These calculated values have been blurred a little, so none is exact

compound  space group  system  functional  binding energy (positive if they attract) (between neutral defects) [eV]
quartz (SiO2)  P3221  Zr replacing a Si atom beside an Al atom occupying a Si site  approximate HSE06  0.58